Estimated by a model fitted to DFT

* orthorhombic Nb2C(100)/tetragonal TiAl3(112) stack: ML-estimated r2SCAN+rVV10 work of separation 3.3 J/m²
* hexagonal Be(10-10)/tetragonal Nb5Se4(100) stack: ML-estimated r2SCAN+rVV10 work of separation 1 J/m²